A fitted model's guesses for known or invented materials:

According to ML-DFT-r2SCAN, L12 Ni$_3$Au has a phonon contribution to the Helmholtz free energy (T = 298 K) of -19 meV per atom. At the ML-DFT-r2SCAN level, monoclinic RaSc$_2$Ge$_3$O$_{10}$ in P2$_1$/m, monoclinic shows a phonon contribution to the Helmholtz free energy (T = 298 K) of 42 meV per atom. According to ML-r²SCAN+rVV10, orthorhombic CsYCdTe$_3$ in Cmcm, orthorhombic has a phonon contribution to the Helmholtz free energy (T = 298 K) of -71 meV per atom. According to ML-DFT-r2SCAN, rhombohedral lanthanum trialuminide (LaAl$_3$) in R$\bar{3}$m, rhombohedral has a phonon contribution to the Helmholtz free energy (T = 298 K) of -7 meV per atom. At the ML-r²SCAN+U level, monoclinic Cd$_5$NiO$_6$ in C2/m, monoclinic shows a phonon contribution to the Helmholtz free energy (T = 298 K) of 7 meV per atom. At the ML-DFT-r2SCAN level, Na2Ca3La2SnF16 in P3 shows a phonon contribution to the Helmholtz free energy (T = 298 K) of 3 meV per atom. At the ML-DFT-r2SCAN level, Y(CN2)Cl in Cmcm shows a phonon contribution to the Helmholtz free energy (T = 298 K) of 62 meV per atom. According to ML-r²SCAN+rVV10, YAl3P3H2ClO14 in C2/c has a phonon contribution to the Helmholtz free energy (T = 298 K) of 96 meV per atom. At the ML-DFT-r2SCAN level, rhombohedral AgZnF$_6$ in R$\bar{3}$, rhombohedral shows a phonon contribution to the Helmholtz free energy (T = 298 K) of 9 meV per atom. At the ML-r²SCAN+U level, monoclinic ZnFeVO$_5$ in C2/c, monoclinic shows a phonon contribution to the Helmholtz free energy (T = 298 K) of 41 meV per atom. At the ML-DFT-r2SCAN level, trigonal GaSnSbO$_6$ in P$\bar{3}$1c, trigonal shows a phonon contribution to the Helmholtz free energy (T = 298 K) of 53 meV per atom. According to ML-DFT-r2SCAN, orthorhombic Cs$_2$PdSe$_2$ in Cmc2$_1$, orthorhombic has a phonon contribution to the Helmholtz free energy (T = 298 K) of -65 meV per atom.